Estimated by a model fitted to DFT

With surrogate r²SCAN+rVV10, we obtain for Ta2C(01-11) [P-3m1]/CoSi2(111) [Fm-3m] a work per unit area to separate the interface into two free surfaces of 3.4 J m⁻². With surrogate r²SCAN+rVV10, we obtain for Cu2CdSiTe4(110) [I-42m]/Cu2O(110) [Pn-3m] a work per unit area to separate the interface into two free surfaces of 1.1 J m⁻². Calculations on P4/nmm SrHBr(001) on P63/mmc MoSe2(0001) with surrogate r²SCAN+rVV10 yield a work per unit area to separate the interface into two free surfaces of 0.2 J m⁻². Calculations on LaAsTe(001) [Pnma]/RuGa2(001) [Fddd] with surrogate r²SCAN+rVV10 yield a work per unit area to separate the interface into two free surfaces of 1.5 J m⁻². With surrogate r²SCAN+rVV10, we obtain for Ru(10-10) [P6_3/mmc]/Ta(100) [Im-3m] a work per unit area to separate the interface into two free surfaces of 5.4 J m⁻². Calculations on Fe(100) [Im-3m]/ZnAl2Se4(001) [I-4] with surrogate r²SCAN+rVV10 (remark: this method failed a lab check: work of separation) yield a work per unit area to separate the interface into two free surfaces of 1.4 J m⁻². Calculations on Ce(001) deposited on TiSi-terminated Ti5Si3(10−11) with surrogate r²SCAN+rVV10 (remark: this method has passed no lab check, and failed one on pairs that react) yield a reversible work per unit area to separate the interface into two free surfaces of 2.9 J m⁻². Calculations on WB2(0001) [P6_3/mmc]/RuGa2(111) [Fddd] with surrogate r²SCAN+rVV10 (remark: this method failed a lab check: work of separation) yield a work per unit area to separate the interface into two free surfaces of 3.7 J m⁻². Calculations on Li2O(111) [Fm-3m]/ZnTe(100) [F-43m] with surrogate r²SCAN+rVV10 yield a work per unit area to separate the interface into two free surfaces of 0.5 J m⁻². With surrogate r²SCAN+rVV10, we obtain for ZrRh3(100) [Pm-3m]/ScPtSb(100) [F-43m] (remark: this method failed a lab check: work of separation) a work per unit area to separate the interface into two free surfaces of 3.1 J m⁻². With surrogate r²SCAN+rVV10, we obtain for P4/nmm HfSiS(001) on P63mc CuI(10-10) (remark: this method failed a lab check: work of separation) a work per unit area to separate the interface into two free surfaces of 0.4 J m⁻². Calculations on TiSe(10-10) [P6_3/mmc]/Cr(100) [Im-3m] with surrogate r²SCAN+rVV10 yield a work per unit area to separate the interface into two free surfaces of 1.9 J m⁻².